ML estimates for real and hypothetical materials (not calculations)

We ran ML-DFT-r2SCAN on GaIrLa in P4/nmm and found that its Debye temperature is 215 K.
When C5Ce2N4Th21 in P-31c is calculated with ML-DFT-r2SCAN, the Debye temperature is 214 K.
When La2RhSn6 in P-3m1 is calculated with ML-DFT-r2SCAN, the Debye temperature is 225 K.
We ran ML-DFT-r2SCAN on Ca2GePd4Sb3 in Pmma and found that its Debye temperature is 199 K.
We ran ML-DFT-r2SCAN on AgPtSiSn in F-43m and found that its Debye temperature is 151 K.
We ran ML-DFT-r2SCAN on CuLaTe2 in P2/m and found that its Debye temperature is 195 K.
When H6In2O7 in P21 is calculated with ML-r²SCAN+rVV10, the Debye temperature is 465 K.
When B2C17N5 in Cm is calculated with ML-r²SCAN+rVV10, the Debye temperature is 829 K.
We ran ML-r²SCAN+rVV10 on C30H24CdIr4O8 in P-1 and found that its Debye temperature is 236 K.
When FeO8RuSr4 in Cmmm is calculated with ML-r²SCAN+U, the Debye temperature is 493 K.
We ran ML-DFT-r2SCAN on AlAuPdTa in R-3m and found that its Debye temperature is 224 K.
We ran ML-DFT-r2SCAN on CuRh3S8Sr2 in Cm and found that its Debye temperature is 274 K.